The numbers that follow are not calculations or measurements: all are machine-learned estimates of what the specified method would give. Some random noise has been added.

Here the relaxed film-substrate work of separation for a layer of Ta(110) on a substrate of Ta2O5(100) (B-type pentoxide structure) with B at an areal density of 10.0 nm^-2 sandwiched between them (remark: not checked against measurements) is given by ML-estimated r2SCAN as 0.8 J/m2.
We consider Be at a site normally held by Zn directly beside Li occupying one In site in crystalline InGaZnO4, with Ga and Zn ordered in rows (remark: all defects neutral), for which the ML-estimated HSE06 pairwise binding energy is 0.99 eV.
The value we adopt for the ML-estimated HSE06 pair stabilization energy (energy saved by combining two neutral defects into a neutral complex) of the Zr adatom and one Ag atom adsorbed on the sheet on neighbouring sites in monolayer WS2 is about 2.5 eV.
For the Cu(111)/rock salt-type TiN(001) stack with B at a coverage of 0.38 ML between the layers (remark: not checked against measurements), the separation energy per unit area (after relaxation, impurity kept on the side that minimizes the energy) expected from ML-estimated r2SCAN is 2.4 J/m2.
Within the ML-estimated r2SCAN approximation, the work of separation after relaxation for the Rh(001)/tetragonal zirconia-type HfO2(001) stack with S at a coverage of 3/4 ML between the layers (remark: not checked against measurements) takes the value about 0.0 J/m².
Within the ML-estimated HSE06 approximation, the neutral-pair binding energy for the S vacancy in bulk 2H-WS2 after capturing one Na atom in an interstitial position takes the value 1.5 eV.
Entry for the LaNi3/Si(111) interface with Mg substituting for Si (remark: an idealized interface): ML-estimated r2SCAN interface segregation energy (referenced to the dopant inside the semiconductor, negative if the best interface site attracts it) = about -3.34 eV.
We report the ML-estimated HSE06 vacancy-dopant cluster binding energy (amount by which the neutral cluster lies below all its isolated neutral parts) for a cluster of one P and two As substituted next to a vacancy in Ge as 4.7 eV.
According to ML-estimated HSE06, the binding energy (cost of moving the two defects far apart, all species neutral) for interstitial Li with As occupying one Si site as its nearest neighbour in 3C-SiC equals 0.6 eV.
Based on ML-estimated HSE06, the neutral-pair binding energy (positive when the pair is more stable than its separate neutral parts) for the nearest-neighbour configuration of the Pd interstitial and the Pd interstitial in SiGe, ordered as zinc blende (the real alloy is random) is estimated at 0.7 eV.
Estimated relaxed work of separation for an interface holding 9.2e14 atoms/cm² of N between Cu(001) and FeSi-type CoSi(110) (remark: this method has passed no lab check, and failed one on pairs that react) (ML-estimated r2SCAN+rVV10): 1.70 J/m2.
